Properties predicted by machine learning (not calculations).

With ML-HSE06+SOC, we obtain for BaSnS3 (space group P6_3/mmc) a mh* (DOS) of 1.21 mₑ. Calculations on Yb3Mn33VSn2 (space group I4_1/amd) with ML-DFT (r2SCAN) yield an imaginary part of the interband dielectric function at 1 eV of 36.1.